ML-r²SCAN+rVV10 with HSE06 band edges gives Au(111) on LiF(110) (rock salt structure) a Φ$_{Bn}$ of 6.57 eV.
ML-r²SCAN gives tetragonal Ag$_{2}$MgS$_{4}$Sn (P$\bar{4}$2m) a high-frequency relative permittivity of 5.95.
ML-r²SCAN+rVV10 gives hexagonal ordered CoSb$_{0.5}$As$_{0.5}$ (P$\bar{6}$m2) a shear modulus of 75 GPa.
ML-r²SCAN predicts that orthorhombic Nb$_{2}$SbZr (Cmcm) has a shear modulus of 52 GPa.